# Neural-network predictions

Within ML-r2SCAN+rVV10 with HSE06 band edges, the interface between Ce (001) and BaSO4 (001) is found to have a barrier height ΦBn of 2.31 eV.

the interface between Mg (0001) and NaTaO3 (120) was studied in ML-r2SCAN+rVV10 with HSE06 band edges, where its barrier height ΦBn equals -0.29 eV.

CoAl(110) on TiO2-ended BaTiO3(001) (cubic perovskite structure) was studied in ML-r2SCAN+rVV10 with HSE06 band edges, where its barrier height ΦBn equals 0.03 eV.

Pd(001) on BeO(10−10) (wurtzite structure) was studied in ML-r2SCAN+rVV10 with HSE06 band edges, where its barrier height ΦBn equals 5.83 eV.

Pb(111) on Zr-ended SrZrO3(101) (orthorhombic perovskite structure) was studied in ML-r2SCAN+rVV10 with HSE06 band edges, where its barrier height ΦBn equals 1.98 eV.

Within ML-r2SCAN+rVV10 with HSE06 band edges, the interface between Cu (001) and brookite-type TiO2 (110) is found to have a barrier height ΦBn of 0.39 eV.

Within ML-r2SCAN+rVV10 with HSE06 band edges, the interface between Ta (110) and LaOBr (001) is found to have a barrier height ΦBn of 1.22 eV.

the interface between Na (110) and SnO2 (101) was studied in ML-r2SCAN+rVV10 with HSE06 band edges, where its barrier height ΦBn equals -0.51 eV.